Estimates for ideal, clean interfaces

estimated r²SCAN+rVV10 run on ThGe (100)/TaN (112̄0) [P6̄2m] interface finished: W_sep = 2.03 J m-2
estimated r²SCAN+rVV10 run on Fd-3m Co3O4(110) on F-43m AlAs(110) finished: W_sep = 1.95 J m-2
estimated r²SCAN+rVV10 run on BaZnO₂ (011̄2)/AgLaOS (001) interface finished: W_sep = 0.97 J m-2
estimated r²SCAN+rVV10 run on Ti₃AlC₂ (0001)/ZrMo₂ (110) interface finished: W_sep = 3.81 J m-2
estimated r²SCAN+rVV10 run on P63/mmc Hf(0001) on Pnnm PtGe2(110) finished: W_sep = 3.41 J m-2
estimated r²SCAN+rVV10 run on P42/nmc ZrO2(101) on R-3 ScCl3(0001) finished: W_sep = 0.33 J m-2
estimated r²SCAN+rVV10 run on Gd₃GaO₆ (110)/Zn₂PN₃ (100) interface finished: W_sep = 1.41 J m-2
estimated r²SCAN+rVV10 run on Li₂Te (111)/NaBr (110) interface finished: W_sep = 0.32 J m-2
estimated r²SCAN+rVV10 run on Pmmn Ag3Sn(100) on Cmcm TlI(010) (remark: this method failed a lab check: work of separation) finished: W_sep = 0.52 J m-2
estimated r²SCAN+rVV10 run on ScB₂ (112̄0)/AlAs (110) interface (remark: this method failed a lab check: work of separation) finished: W_sep = 1.92 J m-2
estimated r²SCAN+rVV10 run on TiSi₂ (001) [Fddd]/Li (110) interface finished: W_sep = 1.71 J m-2
estimated r²SCAN+rVV10 run on RuB₂ (100)/Mo₂C (010) interface finished: W_sep = 4.5 J m-2